Learned estimates of DFT results for real and hypothetical materials.

[ML-r²SCAN with hybrid band edges] 1L-MoS2 covered by a-Ge0.9Ga0.1O1.95 (remark: a learned potential made the glass; this method failed a lab check): electron barrier = 0.7 eV
[ML-r²SCAN with hybrid band edges] SiGe covered by a-Al2Sn2O7 (remark: a learned potential made the glass; this method failed a lab check): electron barrier = -0.3 eV
[ML-r²SCAN with hybrid band edges] SiGe3 covered by a-Hf0.8Sr0.2O1.8 (remark: a learned potential made the glass; this method failed a lab check): electron barrier = 2.5 eV
[ML-r²SCAN with hybrid band edges] 4H-SiC covered by a-Mg0.8Ti0.2O1.2 (remark: a learned potential made the glass; this method failed a lab check): electron barrier = 0.2 eV
[ML-r²SCAN with hybrid band edges] amorphous Dy0.7Al0.3O0.91N0.39 on GaN (remark: a learned potential made the glass; this method failed a lab check; 4f levels left out): electron barrier = 1.2 eV
[ML-r²SCAN with hybrid band edges] GaN covered by a-Ga0.7La0.3Se0.91N0.39 (remark: a learned potential made the glass; this method failed a lab check): electron barrier = 0.8 eV
[ML-r²SCAN with hybrid band edges] 4H-SiC covered by a-Be0.5Lu0.5O0.76N0.33 (remark: a learned potential made the glass; this method failed a lab check): electron barrier = 0.4 eV
[ML-r²SCAN with hybrid band edges] amorphous Ga0.8B0.2O1.5 on InAlAs2 (remark: a learned potential made the glass; this method failed a lab check): electron barrier = 0.1 eV
[ML-r²SCAN with hybrid band edges] GaP covered by a-Al0.9Ga0.1O1.5 (remark: a learned potential made the glass; this method failed a lab check): electron barrier = 1.4 eV
[ML-r²SCAN with hybrid band edges] 4H-SiC covered by a-La0.6Ti0.4O1.24N0.31 (remark: a learned potential made the glass; this method failed a lab check): electron barrier = 0.0 eV
[ML-r²SCAN with hybrid band edges] amorphous Sm0.8Pr0.2O1.5 on 4H-SiC (remark: a learned potential made the glass; this method failed a lab check; 4f levels left out): electron barrier = -0.3 eV
[ML-r²SCAN with hybrid band edges] GaN covered by a-Hf0.8Sr0.2O1.31N0.33 (remark: a learned potential made the glass; this method failed a lab check): electron barrier = 1.6 eV
[ML-r²SCAN with hybrid band edges] amorphous AlNdO3 on Si (remark: a learned potential made the glass; this method failed a lab check; 4f levels left out): electron barrier = 1.9 eV
[ML-r²SCAN with hybrid band edges] amorphous Si0.6Ca0.4O1.6 on Si (remark: a learned potential made the glass; this method failed a lab check): electron barrier = 2.3 eV
[ML-r²SCAN with hybrid band edges] GaN covered by a-Al0.7Tl0.3O1.5 (remark: a learned potential made the glass; this method failed a lab check): electron barrier = 1.2 eV
[ML-r²SCAN with hybrid band edges] 4H-SiC covered by a-P0.8Sc0.2O2.3 (remark: a learned potential made the glass; this method failed a lab check): electron barrier = 4.2 eV